Estimates, from a fitted model

For each compound: ML-estimated band-gap energy [electron-volts]; ML-estimated formation enthalpy [eV atom⁻¹]; ML-estimated volume per atom [Å³]; ML-estimated shear modulus [GPa]; ML-estimated bulk modulus K [GPa]
BTe 2.11 -0.04 21 27.9 37.9
CdSb$_2$Si 0.99 -0.03 29 24.8 56
NaPSe$_{10}$Ta$_2$ 1.44 -0.59 26 11.0 22.4
Ag$_3$GdS$_3$ 1.76 -0.91 21 20.0 61
Mn$_3$O$_6$Se (space group R-3) 2.89 -1.71 12.6 36.0 99
Ga0.26Al1.74O3 8.07 -3.32 8.8 142 241
BaF$_3$K 10.03 -3.67 20 19.4 40.1
CuO$_{10}$Tl$_6$W$_2$ 2.21 -1.41 18.2 15.1 37.4
Zn$_{0.05}$Sr$_{1.762}$H$_{2.618}$Br 3.32 -1.16 18.6 23.6 34.4
As$_2$Ba$_3$ 0.85 -1.24 37 16.2 33.5
Cu2Zn0.6Cd0.4SnS4 1.41 -0.56 21 27.2 69
Hf$_{0.2}$Ti$_{0.8}$Se$_2$ 0.09 -1.25 22 23.5 40.0
Ag2Se2Zn 1.13 -0.37 21 17.5 59
Bi$_{0.29}$Y$_{0.71}$PO$_4$ 4.76 -2.90 13.1 46.7 92
Sr2.7Ca0.3GeSb2Se8 1.14 -1.11 28 17.3 34.9
NaO$_6$S$_2$Sc 5.65 -2.19 13.8 21.8 39.5
Tl$_{0.075}$Na$_{0.675}$Ag$_{0.2}$InTe$_2$ 1.18 -0.58 32 11.9 23.3
O$_4$Sc$_2$Sr (space group Pnma) 5.48 -3.73 12.6 84 151
Cs$_2$Ge$_2$Mg$_3$S$_8$ 3.55 -1.29 27 14.2 25.0
AgLaSSe$_2$Sr 2.31 -1.82 26 28.1 52
Cs2TaCuS4 2.91 -1.26 31 9.2 18.7
GeO$_2$Se$_2$Sr$_2$ 2.88 -2.20 22 25.8 52
Na$_5$Gd$_{0.98}$Yb$_{0.02}$Mo$_4$O$_{16}$ 3.43 -2.33 14.7 24.9 54
HgNd3GaSe7 1.92 -1.55 26 25.9 56
Sn$_{0.9}$Ca$_{0.1}$Se 0.81 -0.57 27 19.7 39.9
BaMnTeF 1.81 -2.23 25 24.0 44.8
LiLa3SiS7 3.07 -2.01 22 30.4 61
Cd$_{0.99}$Fe$_{0.01}$O 2.43 -1.33 13.0 48.0 150
KZnBr$_{0.12}$Cl$_{2.88}$ 5.77 -1.81 27 8.3 16.5
LuNa$_3$O$_4$ 3.77 -2.23 12.9 42.6 76
C$_2$CoN$_2$O$_2$ 3.86 -0.49 13.0 20.4 36.5
NaP$_2$SbSe$_6$ 1.89 -0.39 26 10.1 22.3